Compound	Space group	Case	Theory	Remark	Result
ZrMn2Al5	I4/mmm	-	ML-r2SCAN	-	mean linear CTE at 300 K 11.6 ppm/°C
Ga0.5In0.5P/AlSb0.25As0.75 heterostructure grown on InP(001)	-	-	ML-HSE06 + SOC	this method failed a lab check	valence band discontinuity ΔE_v (positive if higher in In0.5Ga0.5P) -0.10 eV
Sn2(MoO4)3	P-1	-	ML-r²SCAN+rVV10	-	formation energy per atom -2.00 eV/atom
LaTa2O5N	Pnma	-	ML-HSE06	-	formation energy per atom -2.88 eV/atom
Ta3Ti12Ni10N5	Immm	-	ML-r2SCAN	-	ρ(300 K) 115 μΩ-cm
Mn2SnI6	C2/m	-	ML-r²SCAN+U+rVV10	-	m_h 1.19 m_0
ordered Ga1.75Al0.25O3	P-1	Cl dopant on an O site	ML-HSE06	further charges may be stable	charge-state transition level (0/+) referenced to the VBM 4.39 eV
Sr3Th2Bi2S10	R-3	-	ML-r²SCAN and r²SCAN+rVV10	-	total (electronic + ionic) dielectric constant 20.1
PtAu	P-3m1	Au–Pt exchange defect, charge: 0	ML-r2SCAN	-	ΔE for site exchange of a nearby atom pair 0.14 eV
amorphous Sc0.8Hf0.2O1.6 on monolayer WSe2	-	-	ML-r²SCAN with hybrid band edges	a learned potential made the glass; this method failed a lab check	conduction band offset (CBO, Sc0.8Hf0.2O1.6 relative to WSe2) 1.94 eV
a-SiO2/a-HfO2 (Sc oxide layer)	-	-	ML-r2SCAN	a learned potential made the glass; this method failed a lab check; the HfO2 is largely crystalline	ΔV_T -0.118 V
Ge8H18N4O5	C2	-	ML-r²SCAN+rVV10	-	effective mass of electrons 0.98 m_0
ordered Mg0.25Zn0.25Cd0.5Se(001) surface	I-42m	-	ML-r2SCAN	-	surface energy per unit area 0.54 J m-2
ZrO2 with a Ta3Sb overlayer	-	-	ML-r2SCAN	a learned potential made the glass	work of adhesion W_ad for rigid separation 1.11 J m-2
ZrGeO4	I41/amd	Ge and Zr on each other's sites, charge: 0	ML-r2SCAN	-	ΔE for site exchange of a nearby atom pair 4.31 eV
YTiRu2	P4/mmm	(115) surface	ML-r2SCAN	-	electron work function 3.50 eV
a-Cr86N14 (density 2.198 g/cm³)	-	-	ML-r²SCAN+rVV10	a learned potential made the glass	ΔE_f 0.31 eV/atom
Fe in an hcp Co matrix (T = 600 K)	-	-	ML-r2SCAN	-	grain boundary segregation free energy -0.13 eV
a-(Y2O3)0.309(ZrO2)0.417(B2O3)0.129(HfO2)0.144	-	-	ML-r²SCAN+rVV10	a learned potential made the glass	Young modulus 119 GPa
Ac3AsS3	R3c	-	ML-r2SCAN	-	G 35.6 GPa
RbSc(SeO4)2(20-23) surface	P63/mmc	-	ML-r2SCAN	-	ionization energy 7.40 eV
Co5La3(114) surface	Immm	-	ML-r2SCAN	-	electron work function 2.75 eV
amorphous Si58Cu42 oxynitride with 51% N	-	-	ML-r²SCAN+rVV10	a learned potential made the glass	mass density ρ_m 3.61 g/cm³
CaLaAsTe	P42/mmc	-	ML-HSE06	-	clamped-ion dielectric permittivity ε(∞) 8.6
ordered MgSn0.5Si0.5P2	I-4	vacant P site	ML-DD-RSH-CAM	further charges may be stable	charge-state transition level (0/+) referenced to the VBM 1.34 eV
Zr5Te4(110) on top of Th3N4(01-15)	-	-	ML-r²SCAN+rVV10	this method failed a lab check	W_sep 1.13 J m-2
AlN(000-1)/La3Sn7 interface	-	-	ML-r2SCAN	-	interface energy E_int 1.45 J m-2
C8H12BrN3O3S	P21	-	ML-r²SCAN+rVV10	-	formation energy per atom -0.30 eV/atom
Cmcm TaB(010) on Pnma Nb2C(100)	-	-	ML-r²SCAN+rVV10	this method failed a lab check	W_sep 5.50 J m-2
Zr15Be8Nb24V6C5	P-42m	-	ML-r2SCAN	-	K_0 149 GPa
Ag4SiSe4	I-4	-	ML-r2SCAN	-	predicted electronic band gap 0.77 eV
Pt-terminated delafossite-structured PtCoO2(0001) covered by CoAl(110)	-	-	ML-r²SCAN+rVV10	this method failed a lab check	W_sep 5.54 J m-2